Ga₇BN₈ in No. 8 / ML-HSE06 hybrid DFT / high-frequency dielectric constant ε_∞: 5.19
Al4(As2S6)3 in C2 / ML-r2SCAN meta-GGA / r2SCAN electronic dielectric constant: 6.12
NaBa₃SiS₃ in No. 217 / ML-HSE06, on the structure from r2SCAN+rVV10 / ε_∞ (HSE06): 5.08
Zn₂Si₂As₃Sb in No. 5 / ML-r2SCAN meta-GGA / r2SCAN electronic dielectric constant: 12.2